# ML estimates for materials that may not exist (not calculations)

According to ML-DFT-r2SCAN, Y5Si3 in contact with AlGaN2(000-1) has an energy per unit interface area of 0.27 J/m².
According to ML-DFT-HSE06, La6TeAs3Se5S3 (space group F-43m) has an estimated band gap of 0.00 eV.
According to ML-r2SCAN+rVV10 with HSE06 band edges, Cmc21 ZrGeTe4(010) on Pm-3m SrTiO3(110) has a VBO (ZrGeTe4 relative to SrTiO3) of 2.41 eV.
At the ML-DFT-r2SCAN level, PrIn3S6 (space group P21/m) shows a r2SCAN-BTE orientationally averaged lattice thermal conductivity at 300 K in the isotopically pure limit of 1.50 W/mK.